{"formula": "trigonal sodium calcium gallium fluoride NaCaGaF6", "sg": "P-31c", "xc": "ML-DFT-r2SCAN", "remark": "without LO-TO splitting", "top optical phonon [cm⁻¹]": 547}
{"formula": "triclinic cesium orthotitanate (Cs4TiO4)", "sg": "P-1", "xc": "ML-PBE0", "remark": "without LO-TO splitting", "top optical phonon [cm⁻¹]": 745}
{"formula": "rhombohedral manganese carbonate (MnCO3)", "sg": "R-3c", "xc": "ML-DFT-r2SCAN", "remark": "without LO-TO splitting", "top optical phonon [cm⁻¹]": 1433}
{"formula": "monoclinic silver zinc ruthenium oxide Ag2ZnRuO4", "sg": "Pm", "xc": "ML-DFT-r2SCAN", "remark": "without LO-TO splitting", "top optical phonon [cm⁻¹]": 661}
{"formula": "orthorhombic strontium trisulfide (SrS3)", "sg": "Aea2", "xc": "ML-r2SCAN+rVV10", "remark": "without LO-TO splitting", "top optical phonon [cm⁻¹]": 482}
{"formula": "tetragonal ZrGe2O6", "sg": "P4_2/mnm", "xc": "ML-r2SCANh", "remark": "without LO-TO splitting", "top optical phonon [cm⁻¹]": 837}
{"formula": "trigonal TiNi2HgI4Br3", "sg": "P-3m1", "xc": "ML-r2SCAN+U", "remark": "without LO-TO splitting", "top optical phonon [cm⁻¹]": 270}
{"formula": "orthorhombic ordered Ga0.5Al0.5As0.5P0.5", "sg": "Pmm2", "xc": "ML-r2SCAN+rVV10", "remark": "without LO-TO splitting", "top optical phonon [cm⁻¹]": 424}
{"formula": "rhombohedral potassium lithium yttrium chloride KLi2YCl6", "sg": "R3", "xc": "ML-r2SCAN+rVV10", "remark": "without LO-TO splitting", "top optical phonon [cm⁻¹]": 330}
{"formula": "orthorhombic barium magnesium vanadium fluoride BaMgVF6", "sg": "Pnma", "xc": "ML-r2SCAN+U", "remark": "without LO-TO splitting", "top optical phonon [cm⁻¹]": 545}
{"formula": "Cs3BaNbO5", "sg": "Cm", "xc": "ML-DFT-HSE06", "remark": "without LO-TO splitting", "top optical phonon [cm⁻¹]": 748}
{"formula": "rhombohedral ordered Sr0.25Ca0.75ThN2", "sg": "R3m", "xc": "ML-DFT-r2SCAN", "remark": "without LO-TO splitting", "top optical phonon [cm⁻¹]": 576}
{"formula": "tetragonal N24H20BGa", "sg": "I-42m", "xc": "ML-r2SCAN+rVV10", "remark": "without LO-TO splitting", "top optical phonon [cm⁻¹]": 3775}
{"formula": "monoclinic silver indium vanadium oxide AgInV2O7", "sg": "C2", "xc": "ML-DFT-r2SCAN", "remark": "without LO-TO splitting", "top optical phonon [cm⁻¹]": 934}
{"formula": "monoclinic Ag2HgSnTeO3", "sg": "Cm", "xc": "ML-r2SCAN+rVV10", "remark": "without LO-TO splitting", "top optical phonon [cm⁻¹]": 585}
{"formula": "TlIn7Te4Se16", "sg": "I-4", "xc": "ML-r2SCAN+rVV10", "remark": "without LO-TO splitting", "top optical phonon [cm⁻¹]": 236}
{"formula": "tetragonal sodium rhodium nitride Na2RhN6", "sg": "P4/mmm", "xc": "ML-DFT-HSE06", "remark": "without LO-TO splitting", "top optical phonon [cm⁻¹]": 2193}
{"formula": "KMg3Br3Cl4", "sg": "P-31c", "xc": "ML-r2SCAN+U+rVV10", "remark": "without LO-TO splitting", "top optical phonon [cm⁻¹]": 348}
{"formula": "monoclinic NaCaAlGeO5", "sg": "P2_1", "xc": "ML-DFT-r2SCAN", "remark": "without LO-TO splitting", "top optical phonon [cm⁻¹]": 891}
{"formula": "trigonal Cs4AlOsWO10", "sg": "P-3m1", "xc": "ML-DFT-r2SCAN", "remark": "without LO-TO splitting", "top optical phonon [cm⁻¹]": 899}
{"formula": "trigonal ordered Ga0.5Al0.5P", "sg": "P3m1", "xc": "ML-DFT-r2SCAN", "remark": "without LO-TO splitting", "top optical phonon [cm⁻¹]": 431}
{"formula": "triclinic Li3VO4·8H2O", "sg": "P1", "xc": "ML-r2SCAN+rVV10", "remark": "without LO-TO splitting", "top optical phonon [cm⁻¹]": 3612}
{"formula": "monoclinic calcium zirconium oxide Ca2ZrO4", "sg": "C2/m", "xc": "ML-DFT-r2SCAN", "remark": "without LO-TO splitting", "top optical phonon [cm⁻¹]": 670}
{"formula": "cubic intermetallic Sc6Al2Nb", "sg": "Fm-3m", "xc": "ML-DFT-r2SCAN", "remark": "without LO-TO splitting", "top optical phonon [cm⁻¹]": 294}
{"formula": "monoclinic Sr2Mn2Si4O11(OH)4·2H2O", "sg": "C2", "xc": "ML-r2SCAN+U", "remark": "without LO-TO splitting", "top optical phonon [cm⁻¹]": 3725}
{"formula": "orthorhombic radium aluminum oxide RaAl4O7", "sg": "Pmn2_1", "xc": "ML-DFT-r2SCAN", "remark": "without LO-TO splitting", "top optical phonon [cm⁻¹]": 962}
{"formula": "BaSnRuO5", "sg": "R-3m", "xc": "ML-DFT-r2SCAN", "remark": "without LO-TO splitting", "top optical phonon [cm⁻¹]": 698}
{"formula": "orthorhombic magnesium tantalate (MgTa2O6)", "sg": "Pmn2_1", "xc": "ML-DFT-r2SCAN", "remark": "without LO-TO splitting", "top optical phonon [cm⁻¹]": 930}
{"formula": "NiTh(BO3)2", "sg": "R-3", "xc": "ML-r2SCAN+U", "remark": "without LO-TO splitting", "top optical phonon [cm⁻¹]": 1247}
{"formula": "monoclinic strontium indium gallium oxide SrInGaO4", "sg": "C2/m", "xc": "ML-DFT-HSE06", "remark": "without LO-TO splitting", "top optical phonon [cm⁻¹]": 719}
{"formula": "triclinic TcH8As4O16", "sg": "P-1", "xc": "ML-r2SCAN+U", "remark": "without LO-TO splitting", "top optical phonon [cm⁻¹]": 3640}
{"formula": "monoclinic Cu2Ag4Se6O3", "sg": "C2/m", "xc": "ML-r2SCAN+rVV10", "remark": "without LO-TO splitting", "top optical phonon [cm⁻¹]": 698}